Neural-network predictions for known or invented materials (not simulated directly):

## orthorhombic Cr3Ho2H2Cl4O7 in No. 44
ML-r²SCAN+U results
hole mass: 13.3 m_e

## cubic C10H7ClN4 in No. 215
ML-r²SCAN+rVV10 results
hole mass: 8.5 m_e

## monoclinic C10H12BrNO3 in No. 4
ML-r2SCAN meta-GGA results
hole mass: 9.6 m_e

## cubic RaSiF6 in No. 225
ML-r2SCAN meta-GGA results
hole mass: 7.2 m_e

## tetragonal Be2MgN2 in No. 140
ML-r2SCAN meta-GGA results
hole mass: 1.34 m_e

## monoclinic C4H10FNO in No. 14
ML-r²SCAN+rVV10 results
hole mass: 9.9 m_e

## triclinic Mo2SrO7 in No. 1
ML-r2SCAN meta-GGA results
hole mass: 5.8 m_e

## Ba2CuUO6 in C2/m
ML-r2SCAN meta-GGA results
hole mass: 2.81 m_e

## monoclinic WNaRbS4 in No. 11
ML-r²SCAN+rVV10 results
hole mass: 1.47 m_e

## monoclinic (CH4)2Ag(SO4)F3 in No. 14
ML-r²SCAN+U+rVV10 results
hole mass: 6.9 m_e

## triclinic SnAg2SiTe4 in No. 2
ML-r²SCAN+rVV10 results
hole mass: 0.52 m_e

## rhombohedral TlLaNaCsBr6 in No. 146
ML-r²SCAN+rVV10 results
hole mass: 3.9 m_e